Estimates, from a fitted model

ML-estimated work function [eV]:
Gd3Co4GeO12 is 5.13
CsOs2P2 is 1.29
Sc2Se3 is 4.67
N0.988Sb0.012 is 5.18
DyAs2Ru4 is 4.37
Si3PdRu3 is 4.87
CoCu is 4.73
CsAs10 [#204] is 3.56
SeS2 is 5.02
La0.63Sr0.37MnO3 [#167] is 4.68
La0.09Sr0.91B6 is 2.96
Ba6.3Zn0.7Ru6O19 is 3.69
B6La0.33Sr0.67 [Pm-3m] is 2.53
CdHg4S6C6N6Cl4 is 5.27
GePbS2 is 4.67
Sn0.91Zn1.09N2 is 4.67